Machine-learning estimates:

formula	symmetry	case	functional	remark	result
As$_2$Rh	P2$_1$/c	Sn$_{\mathrm{As}}$ center	ML-r2SCAN with HSE06 band edges	further charges may be stable	transition level above valence band (0/-1) 0.00 eV
Ba$_x$Pb$_{1-x}$SnO$_3$ (x = 0.5)/LaInO$_3$ heterojunction (substrate: Ba$_{0.5}$Pb$_{0.5}$ZrO$_3$(001))	-	-	an ML model of a dielectric-dependent hybrid + spin-orbit coupling	this method failed a lab check	electron barrier from the first layer into the second 1.97 eV